Estimates from a network trained on simulations for materials that may not exist

We ran ML-r2SCAN with HSE06 band edges on a H interstitial defect in alpha-W2HfO8 (remark: further charges may be stable) and found that its (+/0) defect level above the top of the valence band is 4.00 eV.
When N on S's site in BiB2S4 (space group P4/nnc) (in the growth that favours it most) is calculated with ML-r2SCAN with HSE06 band edges (remark: further charges may be stable), the formation energy with the Fermi level at midgap is 2.02 eV.
We ran ML-r2SCAN+rVV10 on Be2ICl3 (space group Cm, No. 8) and found that its effective mass (holes) is 3.7 m_e.
We ran ML-r²SCAN on the (110) face of PtZn2O4 (space group P4322, No. 95) (from the bulk band edges) and found that its ionization energy is 6.01 eV.
We ran ML-r2SCAN with HSE06 band edges on Mn on Y's site in YZn3N3 (space group P63/mmc) (remark: further charges may be stable) and found that its (+/0) defect level above the top of the valence band is 0.64 eV.
We ran ML-r²SCAN on the (10-12) surface of CeSrSn (space group P63/mmc) and found that its workfunction is 2.99 eV.
When an Al interstitial defect in Pb2SbI (space group R-3m, No. 166) is calculated with an ML model of the study of a defect (r2SCAN+rVV10, against HSE06's band edges) (remark: further charges may be stable), the mid-gap defect formation energy in the most favourable chemical-potential limit is 2.11 eV.
When Al at the Ge position in spinel Mg2GeO4 is calculated with ML-DD-RSH-CAM (remark: further charges may be stable), the acceptor ionization energy (0/-) is 2.70 eV.
When a BaSi contact on 6H-SiC(0001) is calculated with ML-r²SCAN, the interfacial energy per unit area (γ_int) is 1.84 J/m^2.
When Sr2GdOsO6 (space group P1) is calculated with ML-r²SCAN, the average electron effective mass is 1.19 m_e.
We ran ML-r2SCAN with HSE06 band edges on a TiNiGa contact on Ge(111) (remark: this method failed a lab check) and found that its electron barrier height is 0.49 eV.
When CoErSb (space group F-43m, No. 216) is calculated with ML-r2SCAN+rVV10, the bulk elastic modulus is 95 GPa.
When PdIr3La6 (space group P21/m, No. 11) is calculated with ML-r²SCAN, the E_f is -0.74 eV/atom.
When CuY4Se3 (space group Cmmm, No. 65) is calculated with ML-r²SCAN, the bulk elastic modulus is 73 GPa.
When CsAcCdTe3 (space group Cmcm) is calculated with ML-r2SCAN+rVV10, the average LTC at 300 K excluding isotope scattering, from r2SCAN Boltzmann transport calculations is 0.79 W/(m·K).
We ran ML-r2SCAN+rVV10 on a hexagonal ScB2(10-11)/hexagonal Zr(10-10) junction, fit 2 (remark: this method failed a lab check) and found that its separation work is 3.52 J/m^2.
We ran ML-r²SCAN on SnNiZr (space group P-62m, No. 189) and found that its ω_p is 1.68 eV.
We ran ML-r²SCAN on a Ru2Si contact on ZnO(10-10) and found that its interfacial energy per unit area (γ_int) is 1.43 J/m^2.
When the (111) face of Cu8TiHf7Ge16 (space group P4/nmm, No. 129) is calculated with ML-r²SCAN, the r2SCAN-calculated fluorine adsorption energy ΔE_F is -1.97 eV.
When ZnO/Al0.3125Ga0.6875N on GaN(10−10) is calculated with ML-HSE06 + spin-orbit coupling (remark: this method failed a lab check), the conduction band offset of Al0.3125Ga0.6875N with respect to ZnO is 0.67 eV.
When monolayer arsenene on AuAl2(111) is calculated with ML-r2SCAN+rVV10, the rigid work of separation is 0.78 J/m^2.
When a Cd contact on ZnO(0001) is calculated with ML-r²SCAN, the interfacial energy per unit area (γ_int) is 0.69 J/m^2.
When SrSnO3/La0.5Bi0.5InO3 on KTa0.5Nb0.5O3(001) is calculated with an ML model of a dielectric-dependent hybrid + spin-orbit coupling (remark: this method failed a lab check), the conduction band offset of La0.5Bi0.5InO3 with respect to SrSnO3 is 1.04 eV.
We ran ML-r2SCAN+rVV10 on a-Nb2O5-TeO2-HfO2-TiO2 (molar ratio 37.9:27.6:27.6:6.9) (remark: a learned potential made the glass) and found that its formation energy E_f is -2.72 eV/atom.